Please note that all values here are machine-learned estimates of the indicated method's results, not actual calculations or measurements. Some random noise has been added.

In the surrogate r2SCAN+rVV10 description of the Au(111)/C49-type TiSi2(001) interface after the addition of 11.0 atoms of C per square nanometre (remark: this method has passed no lab check, and failed one on pairs that react), the relaxed separation energy per unit area is 1.9 J/m².
For a film of Cu(001) on ζ-Fe2N-type V2C(111) with F at a dose of 1.1e15 cm^-2 at the interface (remark: not checked against measurements), the impurity-modified work of separation expected from surrogate r2SCAN is about 0.36 J/m².
Note that the surrogate r2SCAN+rVV10 separation energy per unit area (after relaxation, impurity kept on the side that minimizes the energy) for the NiAl(110)/Hf-ended orthorhombic perovskite-type SrHfO3(101) junction incorporating N impurities at 1.1e15 cm⁻² (remark: this method failed a lab check: a work of adhesion's change between two substrates) is 1.67 J/m2.
Note that the surrogate r2SCAN relaxed separation work (lower of the values for leaving the impurity on the film or on the substrate) for a film of In(101) on Ta2O5(111) (B-type pentoxide structure) with an amount of F equivalent to 1.10 ML at the interface (remark: not checked against measurements) is 1.1 J/m2.
With the surrogate r2SCAN functional, the relaxed work of separation (cost per unit area of detaching the film, with the impurity on the more favourable face) for the Sn(100)-on-B-ended aluminium diboride-type HfB2(0001) interface carrying an amount of N equivalent to 2/3 ML (remark: not checked against measurements) works out to about 1.3 J/m².
Next is the interface between Sn(100) and Nb2O5(111) (B-type pentoxide structure) containing 6.9e14 Cl atoms per square centimetre (remark: this method failed a lab check: a work of adhesion's change between two substrates), where surrogate r2SCAN+rVV10 puts the relaxed work of separation (cost per unit area of detaching the film, with the impurity on the more favourable face) at 0.9 J/m².
The surrogate r2SCAN functional places the relaxed film-substrate work of separation for VB(111) (CrB structure) covered first with 7.6e14 S atoms per square centimetre and then with Au(001) (remark: not checked against measurements) at 0.2 J/m2.
The value we adopt for the surrogate r2SCAN relaxed adhesion energy (work per area to split the interface, minimized over which surface keeps the impurity) of the CuZn(110)/Mo2C(111) (ζ-Fe2N structure) boundary decorated with 2.0e14 atoms/cm² of S (remark: not checked against measurements) is 1.4 J/m².
Property: relaxed separation energy per unit area; system: RuO2(100) (rutile structure) coated with Pt(111), with 0.70 ML of F at the boundary (remark: not checked against measurements); surrogate r2SCAN value: 1.12 J/m2.
Evaluating the work of separation (relaxed separated slabs minus the joined interface, per unit area, with the impurity on its preferred side) for the RuAl(110)/Al2O3(100) (β-gallia structure) junction incorporating 5.1 atoms of P per square nanometre (remark: not checked against measurements) with surrogate r2SCAN gives about 0.1 J/m2.
When a film of Pb(111) on rock salt-type MgO(110) with C at an areal density of 2.7 nm^-2 at the interface (remark: this method failed a lab check: a work of adhesion's change between two substrates) is treated with surrogate r2SCAN+rVV10, the relaxed separation work is 0.92 J/m2.
Here the interfacial work of separation (both surfaces relaxed, impurity retained by the one that binds it more strongly) for Pt(111) on rhombohedral trifluoride-type AlF3(01-12) with B at 0.90 monolayer coverage where the two meet (remark: this method failed a lab check: a work of adhesion's change between two substrates) is given by surrogate r2SCAN+rVV10 as about 0.4 J/m2.
Our surrogate r2SCAN estimate of the interfacial work of separation (both surfaces relaxed, impurity retained by the one that binds it more strongly) for Au(001) deposited over 7.6 O atoms per square nanometre on rock salt-type NaCl(110) (remark: not checked against measurements) is 0.07 J/m².
What does surrogate r2SCAN+rVV10 give for the relaxed film-substrate work of separation of the Cr(110)/HfO2(-111) (baddeleyite structure) junction incorporating a sheet density of 9.2e14 Cl atoms per cm² (remark: this method failed a lab check: a work of adhesion's change between two substrates)? about 0.5 J/m2.
